{"formula": "Rb₃BeH₅", "sg": "I4/mcm, #140", "xc": "ML-r²SCAN", "conduction-band effective mass parallel to the ab plane [m₀]": 1.41}
{"formula": "SrNi₄O₈", "sg": "R3̄m, #166", "xc": "ML-r²SCAN+U", "conduction-band effective mass parallel to the ab plane [m₀]": 2.12}
{"formula": "K₃Lu(BO₃)₂", "sg": "P3̄m1, #164", "xc": "ML-r²SCAN", "conduction-band effective mass parallel to the ab plane [m₀]": 0.61}
{"formula": "RaClF", "sg": "P4/nmm, #129", "xc": "ML-r²SCAN+rVV10", "conduction-band effective mass parallel to the ab plane [m₀]": 0.45}